We used a machine-learned model to estimate what the named method would give for every value below; these are not calculations or measurements. Some random noise has been added.

With estimated HSE, the association energy for neutral defects (positive if bound) for a bromine atom occupying an oxygen lattice site paired with sulfur in an interstitial position in alpha-quartz SiO2 (P3221) is about 3.2 eV.
Modelling Y on Ge's site next to interstitial Pd in diamond-cubic Ge (Fd-3m) with estimated HSE, one finds that the binding energy for neutral pair from neutral constituents (energy cost of separating the pair) is 2.23 eV.
The predicted interfacial dopant segregation energy for Ga substituting for Si at the interface that SiGe(001) forms with a-Ti₀.₆Zn₀.₄O₁.₆ (remark: an idealized interface; a learned potential made the glass), using estimated r²SCAN, is -0.1 eV.
For the Sn(100)-on-Li₂O(111) (antifluorite type) interface carrying H at an areal density of 9.4 nm^-2 (remark: this method failed a lab check: a work of adhesion's change between two substrates), we find the estimated r2SCAN+rVV10 relaxed separation energy per unit area to be 0.3 J m-2.
Here the interfacial work of separation for the Nb(110)/Ta₂B(101) (CuAl2 type) interface with Zr at an areal density of 11.5 nm^-2 (remark: this method has passed no lab check, and failed one on pairs that react) is given by estimated r2SCAN+rVV10 as about 3.4 J m-2.
For reference, the estimated HSE association energy for neutral defects (positive = bound) for a Co interstitial adjacent to a W interstitial in c-boron nitride is 2.8 eV.
For reference, the estimated HSE association energy (neutral defects, positive if bound) for the complex formed by a silver dopant on a boron site and an antimony dopant on a boron site (Ag_B–Sb_B) in h-boron nitride (P63/mmc) is about 4.26 eV.
